Surrogate-model predictions for possibly hypothetical materials:

Calculations on Sr6MgBe2P12 [#173] (300 K) with ML-r²SCAN+rVV10 yield an isotopically pure lattice thermal conductivity of 2.31 W/(m K).
With ML-r²SCAN, we obtain for Sr2LaCu2O7 [#139] a bulk modulus of 147 GPa.
With ML-HSE, we obtain for GdTeAt [C2] a predicted band gap of 2.08 eV.
Calculations on PbY2Te4 [#10] with ML-r²SCAN+rVV10 yield a shear modulus of 21.9 GPa.
With ML-r²SCAN+rVV10, we obtain for the (001) facet of Tl3Ca2UTe6 [#12] (from the bulk band edges) an ionization potential of 4.25 eV.
Calculations on ZrO2-SrO glass (31 mol% SrO, balance ZrO2) with ML-r²SCAN (remark: a learned potential made the glass) yield a static dielectric constant of 19.2.
With ML-r²SCAN+rVV10, we obtain for Sb18H18N4O10Se2 [#2] a hole mass of 2.42 m_e.
Calculations on the (11-20) facet of Ta4Ti2Ge5 [#160] with ML-GGA-PBEsol yield a surface energy of 1.91 J/m².
Calculations on Zn and Cu on each other's sites in Cu7Zn [Fm-3m] (charge: 0) with ML-r²SCAN yield an energy to exchange two nearby atoms of -0.04 eV.
Calculations on the (210) facet of Zn3Fe2SiS8 [#81] (from the bulk band edges) with ML-HSE yield an ionization potential of 7.22 eV.
With ML-RPBE, we obtain for the (11-21) facet of ErFe3Zn2 [#191] an adsorption energy of COOH by RPBE of -1.57 eV.
Calculations on Au(111)/ThO2(110) with ML-r²SCAN+rVV10 (remark: this method failed a lab check) yield a work of separation of 0.81 J/m².